These notes report only estimates from a machine-learned model of what the named methods would give, not calculations or measurements. Some random noise has been added.

For Pt(001) deposited over 10.8 atoms/nm² of Cl on rutile-type RuO2(100) (remark: not checked against measurements), ML-r2SCAN gives the impurity-modified work of separation as 0.37 J/m².
Modelling a film of RuAl(110) on CrB-type TaB(111) with Cr at a dose of 9.8e14 cm^-2 at the interface (remark: not checked against measurements) with ML-r2SCAN, one finds that the separation energy per unit area (after relaxation, impurity kept on the side that minimizes the energy) is 4.0 J/m2.
Modelling Cu(111)/lithium niobate-type LiTaO3(10-10) with 1.3e15 atoms/cm² of Mn between film and substrate (remark: this method failed a lab check: a work of adhesion's change between two substrates) with ML-r2SCAN+rVV10, one finds that the work of separation is 1.8 J/m².
For the relaxed separation energy per unit area of the Au(111)/SrO(001) (rock salt structure) boundary decorated with 2.3 atoms of F per square nanometre (remark: this method failed a lab check: a work of adhesion's change between two substrates), ML-r2SCAN+rVV10 yields 0.9 J/m².
This section concerns the Au(111)/B-ended TiB2(0001) (aluminium diboride structure) interface after the addition of N at 3.6 atoms per nm² (remark: not checked against measurements), whose relaxed separation work (lower of the values for leaving the impurity on the film or on the substrate) in ML-r2SCAN is 0.8 J/m².
Here the work of separation (relaxed separated slabs minus the joined interface, per unit area, with the impurity on its preferred side) for a layer of CuZn(110) on a substrate of La2O3(0001) (A-type sesquioxide structure) with 4.3 atoms/nm² of B sandwiched between them (remark: this method failed a lab check: a work of adhesion's change between two substrates) is given by ML-r2SCAN+rVV10 as 1.36 J/m².
The table lists the ML-r2SCAN work of adhesion (energy per area to part the interface into relaxed surfaces, leaving the impurity where the energy is lower) for the Rh(111)/rock salt-type LiF(001) interface with 5.8 atoms/nm² of O (remark: not checked against measurements) as 0.02 J/m2.
What does ML-r2SCAN give for the film-substrate work of separation (including relaxation, with the impurity remaining on the surface where it is more stable) of scheelite-type SrMoO4(001) covered first with 1.4e15 H atoms per square centimetre and then with Pt(111) (remark: not checked against measurements)? 0.1 J/m2.
For a system consisting of the Rh(111)/rutile-type IrO2(101) interface with 6.1 Cl atoms per square nanometre (remark: not checked against measurements), the ML-r2SCAN relaxed work of adhesion is 0.36 J/m2.
Entry for the Ni(111)/zircon-type ZrSiO4(101) stack with P at a dose of 1.4e15 cm^-2 between the layers (remark: not checked against measurements): ML-r2SCAN relaxed work of separation (impurity left on the energetically preferred surface) = 0.19 J/m2.
The ML-r2SCAN value of the impurity-modified work of separation for the Cu(001)/rock salt-type TiC(110) junction incorporating 7.6e14 atoms/cm² of H (remark: not checked against measurements) is 2.31 J/m².
ML-r2SCAN+rVV10 puts the film-substrate work of separation (including relaxation, with the impurity remaining on the surface where it is more stable) for the Rh(111)/Ti-ended Ti3SiC2(0001) (312 MAX structure) boundary decorated with C at 3.5 atoms per nm² (remark: this method has passed no lab check, and failed one on pairs that react) at 5.86 J/m².
For a system consisting of the Ta(110)/Al-ended 211 MAX-type Ti2AlN(0001) stack with 0.20 ML of S between the layers (remark: this method has passed no lab check, and failed one on pairs that react), the ML-r2SCAN+rVV10 relaxed work of separation (cost per unit area of detaching the film, with the impurity on the more favourable face) is 2.7 J/m².
Density functional theory with ML-r2SCAN puts the relaxed work of separation (impurity left on the energetically preferred surface) for the Rh(001)/LiNbO3(11-20) (lithium niobate structure) stack with an amount of F equivalent to 1 ML between the layers (remark: not checked against measurements) at 0.3 J/m2.
In the case of B-ended aluminium diboride-type HfB2(0001) covered first with a sheet density of 4.5e14 N atoms per cm² and then with Bi(0001) (remark: not checked against measurements), the separation energy per unit area (after relaxation, impurity kept on the side that minimizes the energy) from ML-r2SCAN is 0.2 J/m².
With exchange and correlation described by ML-r2SCAN+rVV10, the relaxed work of separation (cost per unit area of detaching the film, with the impurity on the more favourable face) for Pt(001) on matlockite-type BiOCl(001) with 6.6 atoms of Mn per square nanometre where the two meet (remark: this method failed a lab check: a work of adhesion's change between two substrates) is about 1.2 J/m².
